# A fitted model's guesses for real and hypothetical materials (not calculations)

When a-Ge-Nb-O (cation ratio Ge:Nb = 82:18) is calculated with ML-r2SCAN+rVV10 (remark: a learned potential made the glass), the dens. is 3.70 g/cm³. We ran ML-r²SCAN on c-BN(110) contacted by HfMo2 and found that its γ_int is 3.22 J/m^2. When a-Te-Ge-Sb (17 at.% Ge and 12 at.% Sb, balance Te) is calculated with ML-r2SCAN+rVV10 (remark: a learned potential made the glass), the dens. is 5.60 g/cm³. When the (10-12) surface of BiTiNbO6 (P-31c) (from the bulk band edges) is calculated with ML-HSE06, the ionization potential is 6.78 eV. When Vac_Al^{×} in Sc4Nb6Al11C13 (#139) (μ_Al at the Al-rich limit) is calculated with ML-r²SCAN, the formation energy is 1.36 eV. When In_B in RbZn2(BO3)Cl2 (#155) is calculated with ML-HSE06 (remark: further charges may be stable), the charge-state transition level (0/-) referenced to the VBM is 4.60 eV. When P_Si in HfRu8Si7 (#146) (Δμ at the growth limit of lowest defect ΔH_f) is calculated with ML-r2SCAN with HSE06 band edges (remark: further charges may be stable), the defect formation energy at mid-gap is 0.60 eV. We ran ML-r2SCAN+rVV10 with HSE06 band edges on cubic CdS(110) on top of MgTi2O5(001) and found that its band offset VBM(CdS) − VBM(MgTi2O5) is 1.20 eV. We ran ML-RPBE on a (104)-oriented surface of Mg4CuPb3 (#123) and found that its ΔE_Cl (RPBE) is -1.55 eV. We ran ML-r2SCAN with hybrid band edges on Al0.8Ta0.2O1.7/InAs (remark: a learned potential made the glass; this method failed a lab check) and found that its conduction band discontinuity (barrier for electrons) is 3.51 eV. When MgNiO2 (#227) is calculated with ML-r²SCAN, the G-modulus is 118 GPa. We ran ML-r²SCAN on LaMg4Zn2 (#65) and found that its formation energy from the elements is -0.19 eV per atom.